Source of all values: a machine-learned model estimating the named method's output, not calculations or measurements. Some random noise has been added.

In the ML-HSE06 description of one Cl atom adsorbed on the sheet as a nearest neighbour of a single F atom replacing S in monolayer MoS2 (remark: all defects neutral), the defect-pair binding energy is 1.3 eV.
The ML-HSE06 number for the defect binding energy (pair and separate parts all uncharged, positive means bound) of the first-neighbour pair formed by Se substituting for Si and substitutional O on the Si site in silicon is 2.60 eV.
Applied to the NBV cluster in Si, ML-HSE06 gives the total binding energy (energy released on assembling the neutral cluster from isolated neutral defects) as about 3.5 eV.
The ML-HSE06 value of the complex binding energy (sum of the two neutral formation energies minus that of the neutral pair) for one Ru atom in an interstitial position and a single Ru atom replacing Ge in adjacent positions in the germanium lattice is about 1.15 eV.
At the ML-r2SCAN level, the interface segregation energy for the Al_Ge substitutional defect at the junction of CoSi and Ge(111) (remark: an idealized interface) is about -1.3 eV.
For the relaxed interfacial work of separation of the CuPd(110)/ZnGa2O4(001) (spinel structure) boundary decorated with H at 5.8 atoms per nm² (remark: this method failed a lab check: a work of adhesion's change between two substrates), ML-r2SCAN+rVV10 yields about 1.22 J/m2.
Within the ML-r2SCAN approximation, the interface segregation energy for interstitial Li at an interface site in the V5Si3 (relaxed from COD 1539602)/SiGe(001) stack (remark: an idealized interface) takes the value -1.0 eV.
In the case of a single As atom replacing Te immediately neighbouring an extra W atom between lattice sites in zinc-blende CdTe, the neutral-pair binding energy (positive when the pair is more stable than its separate neutral parts) from ML-HSE06 is 2.14 eV.
The predicted binding energy (cost of moving the two defects far apart, all species neutral) for SiGe with one Mg atom in place of a host Ge atom sitting right next to Li at a site normally held by Ge, using ML-HSE06, is 2.5 eV.
Note on Se on the Si sublattice at an interface site in the Fe3Si/SiGe(110) stack (remark: an idealized interface): segregation energy per dopant atom with ML-r2SCAN is -2.4 eV.
With exchange and correlation described by ML-HSE06, the association energy (energy released on pairing, with all species neutral) for one Ag atom in place of a host Ge atom adjacent to interstitial Hf in germanium is 1.70 eV.
The short answer is that the ML-r2SCAN bulk-to-interface transfer energy (dopant energy at the best interface site minus that in the semiconductor) for substitutional N at the Si(001) face beneath a layer of NbCo2Ga (remark: an idealized interface) is about -2.6 eV.
The short answer is that the ML-r2SCAN+rVV10 work of separation (relaxed separated slabs minus the joined interface, per unit area, with the impurity on its preferred side) for a film of Sb(0001) on bixbyite-type Sc2O3(110) with 5.9 atoms/nm² of Al at the interface (remark: this method failed a lab check: a work of adhesion's change between two substrates) is about 1.1 J/m².
